Machine-learning estimates, not calculations

## ordered Hf0.5Zr0.5O2 (Pc), substitutional K impurity at the Zr site complexed with a substitutional Zn impurity at the Zr site (K_Zr–Zn_Zr), alloy with ordered site occupancy
ML-predicted DFT-HSE06 results
binding energy Eb for Fermi level at the host's own trapped hole's level (positive = bound): 1.14 eV

## hafnium oxide (Pca21), H at an interstitial site complexed with Li at an interstitial site (H_i–Li_i)
ML-DFT-HSE06 results
binding energy Eb for neutral pair from neutral constituents (positive = bound): 3.38 eV

## 4H-silicon carbide (P63mc), substitutional Ga impurity at the Si site complexed with a substitutional Se impurity at the C site (Ga_Si–Se_C)
estimated DFT-HSE06 results
binding energy Eb for Ga_Si^{-1} + Se_C^{0} -> (Ga_Si–Se_C)^{-1} (positive = bound): 0.5 eV

## hexagonal gallium nitride, substitutional Mg impurity at the Ga site complexed with C at an interstitial site (Mg_Ga–C_i)
ML-predicted DFT-HSE06 results
remark: shallow levels aren't counted
(+1/0) level's depth below the conduction band minimum: 1.51 eV

## AlN (P63mc), Sc migration by the interstitial mechanism, wurtzite, charge +1
ML-DFT-HSE06 results
migration barrier: 1.88 eV

## rock-salt magnesium oxide, substitutional N impurity at the O site complexed with a substitutional Se impurity at the O site (N_O–Se_O)
estimated DFT-HSE06 results
binding energy Eb for N_O^{0} + Se_O^{+1} -> (N_O–Se_O)^{+1} (positive = bound): 1.16 eV

## c-silicon, substitutional B atom complexed with a substitutional Pd atom (B_Si–Pd_Si)
ML-DFT-HSE06 results
binding energy Eb for Fermi energy at the valence band edge (positive = bound): 0.71 eV

## θ-alumina (C2/m), diffusion of interstitial C, q=+4
ML-estimated DFT-r2SCAN results
migration barrier: 1.71 eV